Estimates, from a fitted model

Columns: ML-estimated band gap energy [electronvolts]; ML-estimated shear modulus G [GPa]; ML-estimated formation enthalpy [eV/atom]
Na₃N₀.₉₅O₀.₀₅ [Pm3̄m] | 1.33 8.3 0.05
MgLi₄SbO₆ | 5.08 70 -2.31
YNaRb₂Br₆ | 5.26 8.3 -2.12
CdLiAs | 0.60 33.8 -0.55
Ni₁.₄Mg₀.₆Ti₃O₈ | 2.47 80 -2.83
C4S2.6Se0.4Cl4 | 2.49 4.67 -0.02
Sr2In2Se5 [Pbca] | 2.14 18.7 -1.38
Gd₀.₄Pr₀.₆N | 1.13 82 -1.67